Neural-network predictions for materials that may not exist:

Formula & Theory & Result \\
\hline
P-1 Te3SeO8(001) on I-42d CuInS2(101), fit 2 & ML-r2SCAN+rVV10 with HSE06 band edges & E_c(Te₃SeO₈) - E_c(CuInS₂) 0.84 eV \\
cubic GaAs(110)/columbite CaNb₂O₆(100), coincidence cell 4 & ML-r2SCAN+rVV10 with HSE06 band edges & E_c(GaAs) - E_c(CaNb₂O₆) -1.95 eV \\
orthorhombic Cs₂Se₃(010)/tetragonal Cu₂ZnGeSe₄(001) & ML-r2SCAN+rVV10 with HSE06 band edges & E_c(Cs₂Se₃) - E_c(Cu₂ZnGeSe₄) 0.45 eV \\
rock-salt LiF(100)/tetragonal CuInS₂(110) & ML-r2SCAN+rVV10 with HSE06 band edges & E_c(LiF) - E_c(CuInS₂) 5.67 eV \\